# Approximate values from a learned model for possibly hypothetical materials (not simulated directly)

Formula & Symmetry & Theory & Mean electron effective mass [electron masses] \\
\hline
F$_{5}$H$_{7}$ClNO$_{4}$PZn & P2$_{1}$/c & ML-r2SCAN+rVV10 & 0.96 \\
TlPOS2 & Immm & ML-r2SCAN+rVV10 & 0.61 \\